Machine-learning estimates, not calculations

The (Sc_Si + Zn_Si) complex in quartz (SiO2) (P3_221) was studied in ML-HSE06 (remark: shallow levels aren't counted), where its (0/1-) acceptor level above the valence band equals 1.91 eV.

The (Ta_Hf + Cu_i) complex in ferroelectric orthorhombic HfO2 was studied in ML-predicted HSE06 (remark: shallow levels aren't counted), where its (2+/1+) double donor level above the valence band equals 4.37 eV.

Au on C's site next to Au on C's site in 3C-SiC (F-43m) was studied in surrogate HSE06 (remark: shallow levels aren't counted), where its (1-/2-) double acceptor level above the valence band equals 1.7 eV.

Within ML-HSE06, the (Cd_Zr + Ga_Zr) complex in baddeleyite (ZrO2) (remark: shallow levels aren't counted) is found to have a (1-/3-) transition level above the valence band of 1.67 eV.

Within surrogate HSE06, the (Y_Si + H_i) complex in β-Si3N4 (remark: shallow levels aren't counted) is found to have a (0/2-) transition level above the valence band of 4.15 eV.

The (P_Si + Be_i) complex in zircon-type HfSiO4 was studied in ML-HSE06 (remark: shallow levels aren't counted), where its (3+/1+) transition level above the valence band equals 4.02 eV.

Within ML-predicted HSE06, the (Ca_Al + N_i) complex in corundum (Al2O3) (remark: shallow levels aren't counted) is found to have a (3+/2+) triple donor level above the valence band of 0.03 eV.

Within ML-predicted HSE06, the (Li_Zr + W_Hf) complex in monoclinic ordered Hf0.5Zr0.5O2 (Pc) (ordered alloy) (remark: shallow levels aren't counted) is found to have a (2+/1+) double donor level above the valence band of 0.79 eV.

Within ML-estimated HSE06, the (La_Mo + Nb_Mo) complex in molybdenite (MoS2) (P6_3/mmc) (remark: shallow levels aren't counted) is found to have a (0/1-) acceptor level above the valence band of 0.44 eV.

Within surrogate HSE06, the (Ag_Si + Y_Si) complex in c-Si (remark: shallow levels aren't counted) is found to have a (1+/0) donor level above the valence band of 0.35 eV.

The (In_Al + Co_i) complex in wurtzite AlN (P6_3mc) was studied in ML-estimated HSE06 (remark: shallow levels aren't counted), where its (1+/0) donor level above the valence band equals 4.4 eV.

The (Sc_Ga + v_Ga) complex in beta-Ga2O3 was studied in surrogate HSE06 (remark: shallow levels aren't counted), where its (1-/2-) double acceptor level above the valence band equals 2 eV.